ML estimates for known or invented materials

At the ML-r2SCAN meta-GGA level, trigonal ThHf<sub>3</sub>O<sub>8</sub> (P3<sub>2</sub>21) shows an estimated hydrostatic deformation potential of the gap (dE_g/dlnV) of -1.2 eV. At the ML-r2SCAN+rVV10 level, orthorhombic SnIn<sub>4</sub>Te<sub>7</sub> (Pmn2<sub>1</sub>) shows an estimated hydrostatic deformation potential of the gap (dE_g/dlnV) of 2.7 eV. At the ML-r2SCAN+U level, PdSrF6 (P-1) shows an estimated hydrostatic deformation potential of the gap (dE_g/dlnV) of 0.2 eV. According to ML-r2SCAN+U, MnTaO4 (C2/m) has an estimated hydrostatic deformation potential of the gap (dE_g/dlnV) of 1.9 eV. At the ML-r2SCAN+rVV10 level, NaMg2InSe4 (Cm) shows an estimated hydrostatic deformation potential of the gap (dE_g/dlnV) of -2.2 eV. According to ML-r2SCAN+rVV10, cubic HfF<sub>4</sub> (I-43m) has an estimated hydrostatic deformation potential of the gap (dE_g/dlnV) of -2.1 eV. At the ML-r2SCAN+U+rVV10 level, C10H18PbN4O10 (C2/m) shows an estimated hydrostatic deformation potential of the gap (dE_g/dlnV) of 1.2 eV. At the ML-r2SCAN+U level, tetragonal VSnSr<sub>2</sub>O<sub>6</sub> (I4/m) shows an estimated hydrostatic deformation potential of the gap (dE_g/dlnV) of 1.0 eV. According to ML-r2SCAN meta-GGA, trigonal Al<sub>2</sub>CaO<sub>4</sub> (P3<sub>1</sub>) has an estimated hydrostatic deformation potential of the gap (dE_g/dlnV) of -5.2 eV. At the ML-r2SCAN meta-GGA level, monoclinic Mo<sub>4</sub>LuK<sub>5</sub>O<sub>16</sub> (Cc) shows an estimated hydrostatic deformation potential of the gap (dE_g/dlnV) of 0.4 eV. According to ML-r2SCAN+rVV10, monoclinic Ge<sub>2</sub>SeS<sub>6</sub> (C2/m) has an estimated hydrostatic deformation potential of the gap (dE_g/dlnV) of 1.7 eV. According to ML-r2SCAN meta-GGA, hexagonal Nb<sub>4</sub>BaO<sub>11</sub> (P6<sub>3</sub>22) has an estimated hydrostatic deformation potential of the gap (dE_g/dlnV) of -3.5 eV. According to ML-r2SCAN+U, triclinic LiCuO<sub>5</sub>As (P-1) has an estimated hydrostatic deformation potential of the gap (dE_g/dlnV) of 1.0 eV. At the ML-r2SCAN meta-GGA level, monoclinic NiKSe<sub>2</sub>O<sub>6</sub> (C2/c) shows an estimated hydrostatic deformation potential of the gap (dE_g/dlnV) of -0.1 eV. According to ML-r2SCAN meta-GGA, tetragonal Y<sub>3</sub>Si<sub>6</sub>N<sub>11</sub> (P4bm) has an estimated hydrostatic deformation potential of the gap (dE_g/dlnV) of -1.2 eV. According to ML-r2SCAN meta-GGA, Mn2S3O8 (C2/c) has an estimated hydrostatic deformation potential of the gap (dE_g/dlnV) of 2.4 eV. According to ML-r2SCAN meta-GGA, hexagonal MgLuLa<sub>3</sub>S<sub>7</sub> (P6<sub>3</sub>) has an estimated hydrostatic deformation potential of the gap (dE_g/dlnV) of 2.5 eV. At the ML-r2SCAN meta-GGA level, monoclinic V<sub>3</sub>CsO<sub>8</sub> (P2<sub>1</sub>/m) shows an estimated hydrostatic deformation potential of the gap (dE_g/dlnV) of -0.5 eV. According to ML-r2SCAN+U, rhombohedral CoMgGa<sub>2</sub>O<sub>6</sub> (R-3) has an estimated hydrostatic deformation potential of the gap (dE_g/dlnV) of 1.0 eV. At the ML-r2SCAN+U level, MgPbF6 (R-3) shows an estimated hydrostatic deformation potential of the gap (dE_g/dlnV) of -0.6 eV. According to ML-r2SCAN+rVV10, rhombohedral C<sub>25</sub>H<sub>31</sub>O<sub>2</sub>Ta (R32) has an estimated hydrostatic deformation potential of the gap (dE_g/dlnV) of 0.8 eV. According to ML-r2SCAN meta-GGA, monoclinic Zn<sub>2</sub>Mg<sub>2</sub>SO<sub>3</sub> (C2) has an estimated hydrostatic deformation potential of the gap (dE_g/dlnV) of -3.9 eV. At the ML-r2SCAN+rVV10 level, Si12H16F6N2O4V2 (P-1) shows an estimated hydrostatic deformation potential of the gap (dE_g/dlnV) of 0.5 eV. At the ML-r2SCAN+rVV10 level, tetragonal C<sub>8</sub>Rb<sub>24</sub>FeN<sub>2</sub>S<sub>10</sub>Sn<sub>4</sub> (I-4) shows an estimated hydrostatic deformation potential of the gap (dE_g/dlnV) of -0.9 eV.